crystal & space group & theory & plasma energy ħω_p [eV] \\
\hline
LaNiGe & P-6m2 & ML-DFT (r2SCAN) & 3.93 \\